Chapter 3 focuses on Sr2CuTe0.57W0.43O6, with an ML-estimated refractive index of 2.1. Take the ML-estimated refractive index of Ca2SrSi2Se7 to be 2.3.